Estimated by a model fitted to DFT

[surrogate HSE06] fluorite CaF2, Cl on F's site next to interstitial F: energy gain upon Cl_F(0) + F_i(0) → Cl_F–F_i(0) = 1.49 eV